Machine-learning estimates, not calculations

We ran ML-estimated r2SCAN+rVV10 on TiO2(101) [I4_1/amd] covered by OsP2(001) and found that its ideal work of separation (W_sep) is 1.15 J/m^2.
We ran ML-estimated r2SCAN+rVV10 on Pnma BaCu2S2(100) on P4/mmm Ca3BN3(110) and found that its ideal work of separation (W_sep) is 1.49 J/m^2.
When Cmcm ZrSi2(010) on P63/mmc NiSb(10-10) is calculated with ML-estimated r2SCAN+rVV10, the ideal work of separation (W_sep) is 2.13 J/m^2.
We ran ML-estimated r2SCAN+rVV10 on ScPt(111) covered by HfH2(101) and found that its ideal work of separation (W_sep) is 2.25 J/m^2.
When TaRu(110) covered by Pt6Si5(001) is calculated with ML-estimated r2SCAN+rVV10, the ideal work of separation (W_sep) is 4.37 J/m^2.
We ran ML-estimated r2SCAN+rVV10 on La2BiO2(103) covered by Fe3Al2Si4(001) and found that its ideal work of separation (W_sep) is 1.65 J/m^2.
We ran ML-estimated r2SCAN+rVV10 on Cu3NbS4(110) covered by K2S(110) and found that its ideal work of separation (W_sep) is 1.23 J/m^2.
When Ni(111) on MoO2(100) is calculated with ML-estimated r2SCAN+rVV10 (remark: this method has passed no lab check, and failed one on pairs that react), the separation work is 2.05 J/m^2.
When Cmcm CrB(111) on R-3m RbHoS2(10-11) is calculated with ML-estimated r2SCAN+rVV10 (remark: this method failed a lab check: work of separation), the ideal work of separation (W_sep) is 0.87 J/m^2.
When NaLuS2(0001) covered by BAs(111)B is calculated with ML-estimated r2SCAN+rVV10, the ideal work of separation (W_sep) is 0.5 J/m^2.
We ran ML-estimated r2SCAN+rVV10 on Pt(100) covered by VIr3(111) and found that its ideal work of separation (W_sep) is 4.87 J/m^2.
We ran ML-estimated r2SCAN+rVV10 on RbNdS2(0001) covered by LaZn5(10-10) (remark: this method failed a lab check: work of separation) and found that its ideal work of separation (W_sep) is 0.38 J/m^2.
We ran ML-estimated r2SCAN+rVV10 on Al(110) covered by Y2C3(100) and found that its ideal work of separation (W_sep) is 1.76 J/m^2.
When Nb2Se3(10-1) covered by Sc3InN(100) is calculated with ML-estimated r2SCAN+rVV10, the ideal work of separation (W_sep) is 1.66 J/m^2.
When Ir3Si(101) covered by Mo2C(010) is calculated with ML-estimated r2SCAN+rVV10, the ideal work of separation (W_sep) is 4.97 J/m^2.
We ran ML-estimated r2SCAN+rVV10 on Co3O4(110) covered by CsCl(110) and found that its ideal work of separation (W_sep) is 0.82 J/m^2.